Within ML-r²SCAN, trigonal LaAuGa<sub>2</sub> in P-3m1 is found to have a bulk modulus B of 82 GPa.

Within ML-r²SCAN, tetragonal KMn<sub>2</sub>As in P-4m2 is found to have a ΔH<sub>f</sub> of -0.35 eV per atom.